Approximate values: calculated results with some random noise added.

Q: What is the approximate r2SCAN+rVV10 with HSE06 band edges electron barrier for cubic Na2S(110) contacted by δ-NbN(100) (remark: this method failed a lab check: a barrier's change between two metals on one substrate)? A: about 0.85 eV.
Our approximate HSE06 estimate of the metastable transition level above valence band (0/-1) for N on O's site next to a vacancy of Ga in β-Ga2O3 (C2/m) (remark: N_O–v_Ga can rearrange into a lower defect) is about 2.65 eV.
The transition level below conduction band (+3/+1) for the Ta–vacancy complex (Ta_Sn–V_O) in rutile tin dioxide (P42/mnm), according to approximate HSE06, is about 1.26 eV.
This section concerns the C–Li complex (C_O–Li_i) in monoclinic hafnium oxide (P21/c), whose binding energy (positive if they attract) (C_O(0) + Li_i(+1) → C_O–Li_i(+1)) in approximate PBE0 is 0.58 eV.
The lowest energy found relative to the nearest pair (charge +2, 4.34 Å apart) obtained with approximate r2SCAN for the Ge–Si complex (Ge_Ga–Si_Ga) in β-gallium oxide is -0.1 eV.
With exchange and correlation described by approximate r2SCAN with HSE06 band edges, the hole barrier for Ga2AsSb(110) with a TiCu2Al overlayer (remark: this method failed its lab check) is 1.1 eV.
Our approximate r2SCAN estimate of the segregation energy (from the interior of In0.5Al0.5As) for C replacing As at the interface between In0.5Al0.5As and the In0.5Ga0.5As(001) substrate (1.44×10¹⁴ per cm²) is -0.13 eV.
For Na migration by the interstitial mechanism in AlN (P63mc, wurtzite, charge +1) (remark: r2SCAN's barrier changed by +0.40 eV from the smaller supercell to the larger, so it may not be converged in the cell's size), the upper bound on the migration barrier (in all three dimensions) expected from approximate r2SCAN is about 2.74 eV.
The segregation energy from the bulk obtained with approximate HSE06 + spin-orbit coupling for a-Ti0.50(Si,Ge)0.50/Si0.5Ge0.5 (wide contact sample 6, dopant: Sb on Ge, plane 4, site 6, NN: 2 Ge, 2 Si) is about -1.0 eV.
The table lists the approximate r2SCAN unrelaxed work of separation for crystalline NiW deposited on a-HfSiO4, with 7 interfacial O atoms per nm² (remark: a learned potential made the glass) as about 1.31 J/m².
Turning to the Mg–N complex (Mg_Hf–N_O) in monoclinic hafnium oxide (remark: Mg_Hf–N_O(+3) has rearranged away from the named sites), the approximate r2SCAN transition level above valence band (+3/+2) amounts to about 0.2 eV.
Checked the approximate r2SCAN transition level above valence band (0/-1) for the W–Y complex (W_Hf–Y_Hf) in HZO (HfZrO4) (Pc, an ordered alloy) and got 2.97 eV.
